formula, symmetry, theory, remark, result
a-In2O3-SnO2-Ga2O3 (molar ratio 70.3:19.8:9.9), -, ML-r²SCAN+rVV10, a learned potential made the glass, material density 6.72 g/cm^3
amorphous Ge24As18Se6Te52, -, ML-r²SCAN+rVV10, a learned potential made the glass, formation energy 0.06 eV atom⁻¹
CrOBr, No. 186, ML-r²SCAN+U+rVV10 and HSE06, -, ε(0) 7.3
Ruddlesden-Popper K3Zn2F7(001) surface, -, ML-r2SCAN, -, ionisation energy 5.65 eV
a-(SnO2)0.578(GeO2)0.311(Al2O3)0.111, -, ML-r²SCAN+rVV10, a learned potential made the glass, material density 5.46 g/cm^3
a-Ga70Ge20Te10, -, ML-r²SCAN+D3, a learned potential made the glass, formation energy -0.31 eV atom⁻¹
Mo5FeRh6, No. 173, ML-r2SCAN, -, ΔH_f -0.16 eV atom⁻¹
ZnC2O5, No. 63, ML-r2SCAN, -, K_0 79 GPa